Machine-learning estimates, not calculations

Q: What does surrogate r2SCAN+rVV10 give for I4/mcm Mo₅Si₃ (100) on a R3̄c AlF₃ (011̄2) substrate (remark: this method failed a lab check: work of separation)?
A: The W_sep is 0.59 J m⁻².

Task: estimate the surrogate r2SCAN+rVV10 result for P6₃/mcm Ti₅Si₃ (0001) on a Fm3̄m CaF₂ (111) substrate (remark: this method failed a lab check: work of separation).
Answer: W_sep 0.84 J m⁻²

Q: What does surrogate r2SCAN+rVV10 give for I4̄2d AgAlSe₂ (110) on an I4/mcm KN₃ (112) substrate?
A: The W_sep is 0.6 J m⁻².

Q: What does surrogate r2SCAN+rVV10 give for Fm3̄m Co₂FeAl (100) on a Cmmm Ta₅B₆ (010) substrate?
A: The W_sep is 5.43 J m⁻².

Q: What does surrogate r2SCAN+rVV10 give for C2/m Pt₃Si (111̄) on a Fm3̄m Rb₂O (111) substrate (remark: this method failed a lab check: work of separation)?
A: The W_sep is 0.81 J m⁻².

Task: estimate the surrogate r2SCAN+rVV10 result for F4̄3m ZnSe (111)B on a P6₃/mmc CaIn₂P₂ (0001) substrate.
Answer: W_sep 1.07 J m⁻²

Task: estimate the surrogate r2SCAN+rVV10 result for P4₂/mnm TiO₂ (100) on a F4̄3m CdTe (100) substrate.
Answer: W_sep 0.36 J m⁻²

Q: What does surrogate r2SCAN+rVV10 give for Fm3̄m TiC (100) on a P4/nmm SnO (001) substrate (remark: this method failed a lab check: work of separation)?
A: The W_sep is 0.53 J m⁻².

Q: What does surrogate r2SCAN+rVV10 give for R3̄m Ba₃As₂O₈ (011̄2) on a Pnma LaCrO₃ (001) substrate?
A: The W_sep is 1.18 J m⁻².

Task: estimate the surrogate r2SCAN+rVV10 result for P6₃/mmc Co (0001) on a Pm3̄m NbIr₃ (111) substrate.
Answer: W_sep 4.74 J m⁻²

Task: estimate the surrogate r2SCAN+rVV10 result for Fm3̄m Rb₂Te (110) on a P2₁/c Ca₃WO₆ (001) substrate.
Answer: W_sep 0.53 J m⁻²

Q: What does surrogate r2SCAN+rVV10 give for Fm3̄m Co₂MnSi (211) on a R3̄m MgAl₂Se₄ (0001) substrate (remark: this method failed a lab check: work of separation)?
A: The W_sep is 0.57 J m⁻².